Estimated by a model fitted to DFT

formula, symmetry, system, theory, remark, transition level above valence band (+3/+2) [eV]
3C-SiC, F-43m, P on Si's site next to S on C's site, ML-HSE06, shallow levels aren't counted, 1.56